Compound, Space group, System, Functional, Remark, Result
germanium(II) sulfide(013), "Pnma, orthorhombic", -, ML-r2SCAN, -, ionization energy 5.24 eV
Ba3Hf3AgN3, P63/mmc, -, ML-r2SCAN, -, resistivity ρ at 300 K 51 μΩ·cm
lithium titanium niobium oxide (LiTiNbO5), "Pnma, orthorhombic", -, ML-HSE06, -, estimated electronic band gap 4.68 eV
zirconium titanium silver nitride (Zr2TiAgN), "P4/mmm, tetragonal", -, ML-r2SCAN, -, plasma energy 3.02 eV
aluminum chromium titanium oxide (Al3Cr4TiO12), "R3, rhombohedral", (10-11)-oriented surface, ML-r2SCAN, -, E_surf 1.86 J m-2
neodymium nickel germanide (NdNi2Ge2), "I4/mmm, tetragonal", -, ML-r2SCAN, -, bulk modulus 122 GPa
cubic Sc3InN(110)/β-ThCl4(001) contact, -, -, ML-r²SCAN+rVV10 with HSE06 band edges, this method failed a lab check, n-SBH 0.50 eV
Cmcm TaB(010) on F-43m AlSb(110), -, -, ML-r²SCAN+rVV10 with HSE06 band edges, this method failed a lab check, n-SBH 1.02 eV